{"formula": "amorphous Hf53Ti27Ta20 oxide", "xc": "ML-r2SCAN with HSE06's shift", "remark": "a learned potential made the glass; this method failed a lab check", "predicted Tauc bandgap Eg [eV]": 4.34}
{"formula": "LaV2", "sg": "P6_3/mmc", "xc": "ML-DFT-r2SCAN", "plasma energy [eV]": 2.61}